Reminder to self: ML-estimated bulk modulus K of GdCoSe0.5O2.468 = 126 GPa.

In Si3P4 the ML-estimated bulk modulus is 84 GPa at room temperature.

entry: Mg3Mo2O9 | ML-estimated bulk modulus | 60 GPa

The ML-estimated compression modulus of Pb0.97Ge0.03 is 39.3 GPa.

At room temperature, cubic Sb₇W₃ (Im3̄m, No. 229) has an ML-estimated bulk modulus of 130 GPa.

Gd₂Sn₂S₇ has a room-temperature ML-estimated bulk modulus K of 90 gigapascals.

What's the ML-estimated bulk modulus K of Cr₄H₄INO₆? It's 39.6 GPa.